Calculated results with some random noise added

compound  symmetry  system  functional  remark  result
zincblende BN  -  diffusion of interstitial Ru, +1 charge state, unpaired electrons: 1  approximate DFT (r2SCAN)  -  migration barrier (in all three dimensions) 2.52 eV
MoS2  P63/mmc  Be migration by the interstitial mechanism, bulk 2H, charge +2  approximate DFT (r2SCAN)  -  migration barrier (within the (0 0 1) plane) 0.87 eV
cuprite Cu2O  -  diffusion of interstitial Pd, neutral  approximate DFT (r2SCAN)  -  migration barrier (in all three dimensions) 0.22 eV
diamond-cubic Ge  -  diffusion of interstitial He, neutral  approximate DFT (r2SCAN)  -  migration barrier (in all three dimensions) 0.19 eV
Al2O3  R-3c  Ga migration by the vacancy mechanism, corundum, on Al's site, paired with a vacancy of Al, charge -3  approximate hybrid DFT (HSE06)  -  migration barrier (in all three dimensions) 2.87 eV
BAs  F-43m  Cr migration by the interstitial mechanism, zinc-blende, charge 0  approximate hybrid DFT (HSE06)  At the highest saddle the closed shell isn't the lowest electronic state; If the spin changes on the way, to 4 unpaired electrons, the barrier in r2SCAN could be as low as 1.86 eV; If the spin changes on the way, to 4 unpaired electrons, the barrier in HSE06 could be as low as 1.51 eV; If the spin changes on the way, to 2 unpaired electrons, the barrier in r2SCAN in the smaller cell could be as low as 2.58 eV  migration barrier (in all three dimensions) 3.96 eV
zincblende SZn  -  diffusion of interstitial Ti, +1 charge state, unpaired electrons: 3  approximate DFT (r2SCAN)  If the spin changes on the way, to 1 unpaired electrons, the barrier in r2SCAN could be as low as 1.22 eV; If the spin changes on the way, to 1 unpaired electrons, the barrier in HSE06 could be as low as 1.34 eV  migration barrier (in all three dimensions) 1.17 eV
fcc Rh  -  diffusion of Rh-site Co via Rh vacancies  approximate DFT (r2SCAN)  -  migration barrier (in all three dimensions) 1.53 eV
zircon-type HfO4Si  -  diffusion of interstitial W, +6 charge state  approximate DFT (r2SCAN)  -  migration barrier (along [0 0 1]) 0.99 eV
anatase O2Ti  -  diffusion of interstitial N, -1 charge state  approximate DFT (r2SCAN)  -  migration barrier (within the (0 0 1) plane) 2.28 eV
fluorite-type CaF2  -  diffusion of interstitial Pt, +2 charge state  approximate DFT (r2SCAN)  -  migration barrier (in all three dimensions) 1.98 eV
β-Ga2O3  -  diffusion of interstitial Al, +3 charge state  approximate DFT (r2SCAN)  -  migration barrier (along [0 0 1]) 0.86 eV
rhombohedral AlLaO3  -  diffusion of interstitial Ar, neutral  approximate DFT (r2SCAN)  -  migration barrier (in all three dimensions) 1 eV
α-quartz O2Si  -  diffusion of O-site N via O vacancies, +1 charge state  approximate DFT (r2SCAN)  r2SCAN's barrier changed by -0.33 eV from the smaller supercell to the larger, so it may not be converged in the cell's size; In r2SCAN a form with the empty site further from the guest, or the host further rearranged, lies up to 1.1 eV below the lowest compact form; The r2SCAN search in 72 sites also met a path whose top is at only about 3.4 eV  migration barrier (in all three dimensions) 4.25 eV
polar orthorhombic HfO2  -  diffusion of interstitial Cu, +2 charge state, unpaired electrons: 1  approximate DFT (r2SCAN)  -  migration barrier (along [0 0 1]) 1.84 eV
monoclinic O2Zr  -  diffusion of interstitial Pt, neutral  approximate DFT (r2SCAN)  The lowest form's or the saddle's largest moves, in the smaller cell and then in HSE06, add up to over 0.8 Å, so HSE06's value is less sure  migration barrier (within the (1 0 0) plane) 2.47 eV
Y2O3  Ia-3  Al migration by the interstitial mechanism, bixbyite, charge +1  approximate DFT (r2SCAN)  -  migration barrier (in all three dimensions) 1.19 eV
zincblende AsGa  -  diffusion of Ga-site Si via Ga vacancies, -2 charge state  approximate DFT (r2SCAN)  -  migration barrier (in all three dimensions) 2.35 eV
bcc Mo  -  diffusion of Mo-site W via Mo vacancies  approximate DFT (r2SCAN)  -  migration barrier (in all three dimensions) 1.84 eV
wurtzite BeO  -  diffusion of O-site S via O vacancies, neutral  approximate hybrid DFT (HSE06)  At the highest saddle the closed shell isn't the lowest electronic state  migration barrier (within the (0 0 1) plane) 5.47 eV
zincblende CdTe  -  diffusion of interstitial Cr, +1 charge state, unpaired electrons: 5  approximate DFT (r2SCAN)  The lowest form's or the saddle's largest moves, in the smaller cell and then in HSE06, add up to over 0.8 Å, so HSE06's value is less sure  migration barrier (in all three dimensions) 0.15 eV
WS2  P63/mmc  B migration by the interstitial mechanism, bulk 2H, charge -1  approximate DFT (r2SCAN)  -  migration barrier (within the (0 0 1) plane) 1.14 eV
Sc2O3  Ia-3  W migration by the interstitial mechanism, bixbyite, charge +2, unpaired electrons: 2  approximate DFT (r2SCAN)  -  migration barrier (in all three dimensions) 2.67 eV
tetragonal OSn  -  diffusion of interstitial Ge, +2 charge state  approximate DFT (r2SCAN)  -  migration barrier (within the (0 0 1) plane) 0.48 eV
Ir  Fm-3m  Ga migration by the vacancy mechanism, fcc, on Ir's site, paired with a vacancy of Ir  approximate DFT (r2SCAN)  -  migration barrier (in all three dimensions) 2.39 eV
rhombohedral FOY  -  diffusion of interstitial Ni, +2 charge state, unpaired electrons: 2  approximate DFT (r2SCAN)  In r2SCAN the search met a form with two or more host atoms on other elements' sites, 2.5 eV under the path's top  migration barrier (within the (0 0 1) plane) 2.33 eV
MgO  Fm-3m  C migration by the vacancy mechanism, rock-salt, on O's site, paired with a vacancy of O, charge 0, unpaired electrons: 2  approximate DFT (r2SCAN)  If the spin changes on the way, to 0 unpaired electrons, the barrier in r2SCAN could be as low as 3.45 eV; If the spin changes on the way, to 0 unpaired electrons, the barrier in HSE06 could be as low as 3.22 eV  migration barrier (in all three dimensions) 4.11 eV
bcc W  -  diffusion of W-site Mo via W vacancies  approximate DFT (r2SCAN)  -  migration barrier (in all three dimensions) 2.05 eV
LiTaO3  R3c  Pd migration by the interstitial mechanism, rhombohedral, charge 0  approximate DFT (r2SCAN)  In r2SCAN a form with the displaced host atom further from the guest, or the host further rearranged, lies up to 0.4 eV below the lowest compact form  migration barrier (within the (0 0 1) plane) 0.17 eV
ZnSe  F-43m  In migration by the interstitial mechanism, zinc-blende, charge +3  approximate hybrid DFT (HSE06)  -  migration barrier (in all three dimensions) 1.93 eV
zincblende TeZn  -  diffusion of interstitial Co, +1 charge state, unpaired electrons: 2  approximate hybrid DFT (HSE06)  The search reached its limit of time before it had tried every likely hop, so a lower path is likelier than usual  migration barrier (in all three dimensions) 0.61 eV
hcp Co  -  diffusion of Co-site Ti via Co vacancies  approximate DFT (r2SCAN)  -  migration barrier (in all three dimensions) 0.76 eV